Machine-learning estimates, not calculations

Ta(110)/NbC(110) was studied in estimated r2SCAN+rVV10 (remark: this method has passed no lab check, and failed one on pairs that react), where its interfacial work of separation equals 5.17 J m-2.

Within estimated r2SCAN+rVV10, Bi₂Te₂S(0001) grown on RuGa₂(001) is found to have an interfacial work of separation of 0.84 J m-2.

Cu₃TaSe₄(100) grown on cubic ZnS(100) was studied in estimated r2SCAN+rVV10, where its interfacial work of separation equals 0.78 J m-2.

P63/mmc Sc2O2S(0001) on Cmcm BaZnOS(110) was studied in estimated r2SCAN+rVV10, where its interfacial work of separation equals 1.1 J m-2.

Within estimated r2SCAN+rVV10, YSi(001) grown on LaCu₂(101̄0) is found to have an interfacial work of separation of 2.84 J m-2.

Ti₃Al(0001) grown on ZnPdF₆(0001) was studied in estimated r2SCAN+rVV10 (remark: this method failed a lab check: work of separation), where its interfacial work of separation equals 8.23 J m-2.

Within estimated r2SCAN+rVV10, Ti(101̄0) grown on Sr₂Si(001) (remark: this method failed a lab check: work of separation) is found to have an interfacial work of separation of 1.81 J m-2.

Within estimated r2SCAN+rVV10, Pm-3m YMg(111) on I4/mmm MoSi2(001) is found to have an interfacial work of separation of 2.84 J m-2.

ThIr₅(112̄1) grown on bcc W(110) was studied in estimated r2SCAN+rVV10, where its interfacial work of separation equals 5.36 J m-2.

Mo₂B(211) grown on PbSe(110) was studied in estimated r2SCAN+rVV10 (remark: this method failed a lab check: work of separation), where its interfacial work of separation equals 1.93 J m-2.

Within estimated r2SCAN+rVV10, Nb₂Se₃(101̄) grown on PtSe₂(0001) is found to have an interfacial work of separation of 0.35 J m-2.

ZrB₁₂(110) grown on V₂C(110) was studied in estimated r2SCAN+rVV10, where its interfacial work of separation equals 6.72 J m-2.

Within estimated r2SCAN+rVV10, K(110)/BaF₂(110) (remark: this method failed a lab check: a work of adhesion's change between two substrates) is found to have an interfacial work of separation of 0.4 J m-2.

Within estimated r2SCAN+rVV10, I4/mmm VNi3(001) on I-42d MgGeP2(101) (remark: this method failed a lab check: work of separation) is found to have an interfacial work of separation of 2.78 J m-2.

ZrTe(101̄0) grown on La₂Si₂O₇(011) was studied in estimated r2SCAN+rVV10 (remark: this method failed a lab check: work of separation), where its interfacial work of separation equals 0.34 J m-2.

Within estimated r2SCAN+rVV10, Co₂FeAl(110) grown on YSi(010) is found to have an interfacial work of separation of 2.49 J m-2.